These calculated values have been blurred a little, so none is exact

formula	system	method	migration energy (in all three dimensions) [eV]
AlAs	interstitial P atoms [-1], zinc-blende	approximate r2SCAN	0.74